Approximate values from a learned model for materials that may not exist

monolayer SnSe2 on Td-MoTe2 | ML-r2SCAN+rVV10 with HSE06 band edges (remark: this method failed a lab check) | n-type SBH: 0.21 eV
TaIr3 (100) [Pm-3m]/Cu (111) [Fm-3m] interface | ML-r2SCAN+rVV10 (remark: this method failed a lab check) | W_sep: 4.24 J m⁻²
monoclinic K3BeBi2P3O13 in C2/c, monoclinic | ML-r2SCAN0 (remark: without LO-TO splitting) | top zone-centre optical mode: 1210 cm-1
In0.1875Ga0.8125As0.9375P0.0625/AlSb0.625P0.375 heterojunction grown on InP(110) | ML-HSE06 with spin–orbit coupling (remark: this method failed a lab check) | valence band discontinuity ΔE_v (positive if higher in the first layer): 0.07 eV